Values estimated by a neural network for known or invented materials (not first-principles results):

Calculations on V3Se in Pm-3n with ML-r2SCAN+rVV10 yield a DOS at the Fermi level of 0.6 per eV per atom.
With ML-r2SCAN meta-GGA, we obtain for CaScO(InO3) in Pnma (T = 300 K) a phonon frequency below which 90% of the heat is carried of 228 cm^-1.
With ML-r2SCAN meta-GGA, we obtain for Ti5Mn2Pt3 in R-3m an unsigned degree of spin polarisation at E_F of 14 %.
With ML-r2SCAN+rVV10, we obtain for BaTiSi3O9 (11-20) on a MgTe2 (100) substrate an interface dipole barrier of 0.0 eV.
Calculations on CdBe2GaTe4 in P-1 (at 300 K) with ML-r2SCAN meta-GGA yield a phonon frequency below which 50% of the heat is carried of 31 cm^-1.
Calculations on Ni2Cu8Zn in C2/m with ML-r2SCAN meta-GGA yield an interband ε_2 at 5 eV of 6.1.
With ML-r2SCAN meta-GGA, we obtain for Y5In2Si in Pbam a universal elastic anisotropy (A_U) of 0.8.
With ML-r2SCAN+rVV10, we obtain for amorphous Al61Si16Cu15Hf8 oxide (remark: a learned potential made the glass) a mean cation coordination number of 4.6.